Output of a DFT surrogate for possibly hypothetical materials.

When Sr₂Ni₃MnGe₄ [P4̄m2] is calculated with ML-r2SCAN meta-GGA, the optical reflectivity R at 633 nm is 56.4 %.
When HfB2 [P6/mmm] is calculated with ML-r2SCAN meta-GGA, the worst-axis resistivity scaling figure of merit ρ0 × λ is 24.0 ×10⁻¹⁶ Ω m².
We ran ML-r2SCAN meta-GGA on CaAg₆Mg₆ [F4̄3m] and found that its absorption cross section per particle volume (C_abs/V) for a small sphere immersed in water, 700 to 1350 nm is 1.67 μm²/μm³.
We ran ML-r2SCAN meta-GGA on Sc5C4O [I4] and found that its bulk-to-shear modulus ratio is 1.55.